ML estimates for materials that may not exist:

Calculations on As₅Br₁₁H₅PoRu [P2₁/c] with ML-r²SCAN+rVV10 yield an effective hole mass of 6.2 mₑ.
Calculations on Ag₆F₂₀OsPo₂Zn [P-1] with ML-r²SCAN yield an effective hole mass of 18.6 mₑ.
With ML-r²SCAN, we obtain for AlCuO₈P₂Rb [P2₁/c] an effective hole mass of 16.2 mₑ.
Calculations on F₆Li₃Tl [R-3] with ML-r²SCAN yield an effective hole mass of 7.5 mₑ.
With ML-r²SCAN+rVV10, we obtain for LaDyO2Cl2 [P4mm] an effective hole mass of 2.13 mₑ.
With ML-r²SCAN, we obtain for La2TaCrP4Se2O24 [P21] an effective hole mass of 28.5 mₑ.
With ML-r²SCAN, we obtain for LuMoNa₂O₈P [Ibca] an effective hole mass of 15.0 mₑ.
With ML-r²SCAN, we obtain for LiBF4 [P4/nbm] an effective hole mass of 9.0 mₑ.
Calculations on Rb6SbTe5O11F7 [P-1] with ML-r²SCAN+rVV10 yield an effective hole mass of 12.3 mₑ.
Calculations on YNaO2 [R-3m] with ML-r²SCAN yield an effective hole mass of 2.50 mₑ.
Calculations on Li2GeH3Pb2Cl7 [C2/m] with ML-r²SCAN+rVV10 yield an effective hole mass of 1.32 mₑ.
Calculations on Ni5ZrO4(BO3)2 [Pnma] with ML-r²SCAN yield an effective hole mass of 4.1 mₑ.